Estimates only: a machine-learned model predicted what each named method would give, and no value below is a calculation or measurement. Some random noise has been added.

When a Sn–vacancy defect pair (SnCe–VO) in ceria (cerium(IV) oxide) is treated with estimated HSE, the association energy (neutral pair from neutral constituents, positive = bound) is 0.8 eV.
For the segregation energy (negative when the best interface site is more stable than a site inside the semiconductor) for an interstitial zinc atom at the interface between Ta5B6 (relaxed from COD 1511648) and Si(110) (remark: an idealized interface), the estimated r²SCAN value is -1.9 eV.
Our estimated HSE estimate of the binding energy of the complex (positive means attraction) for neutral pair from neutral constituents for C on W's site next to interstitial W in 2H-WSe2 (P63/mmc) is 5.9 eV.
Checked the estimated HSE binding energy for neutral pair from neutral constituents (positive means attraction) for the complex formed by a scandium-for-germanium substitution and a cobalt-for-germanium substitution in zinc blende SiGe (F-43m, No. 216, an ordered alloy) and got 1.1 eV.
The entry for an interstitial zirconium atom where Sb (arsenic type) meets Si(111) (remark: an idealized interface) records the estimated r²SCAN dopant segregation energy (best interface site relative to the semiconductor interior, negative if the interface is preferred) as -2.03 eV.
Method: estimated HSE; property: binding energy (positive if they attract) (between neutral defects); structure: a defect pair of substitutional Bi and the Na interstitial in Si-I; value: 0.3 eV.
What does estimated r²SCAN give for the interfacial work of separation (both surfaces relaxed, impurity retained by the one that binds it more strongly) of Sb(0001) in contact with C-ended ζ-Fe2N-structured W2C(110) across an interface containing hydrogen at 12.5 atoms per nm² (remark: not checked against measurements)? 0.21 J/m2.
Our estimated r2SCAN+rVV10 estimate of the impurity-modified work of separation for N-ended ε-Fe2N-structured Ta2N(-12-11) coated with Ni(111), with sulfur impurities at 4.9e14 cm⁻² at the boundary (remark: this method has passed no lab check, and failed one on pairs that react) is 1.92 J/m2.
Estimated relaxed work of separation (impurity left on the energetically preferred surface) for Cr(110) on rhombohedral oxyfluoride-structured YOF(0001) with 1.3e15 atoms/cm² of fluorine between them (remark: this method failed a lab check: a work of adhesion's change between two substrates) (estimated r2SCAN+rVV10): 0.5 J/m2.
